Surrogate-model predictions

With ML-r²SCAN+rVV10, we obtain for a CuTe (001)/LaSF (001) stack (remark: this method failed a lab check: work of separation) a work of separation of 0.36 J/m². With ML-r²SCAN+rVV10, we obtain for P42/mnm MoO2(001) on P4/nmm InBi(001) a work of separation of 1.04 J/m².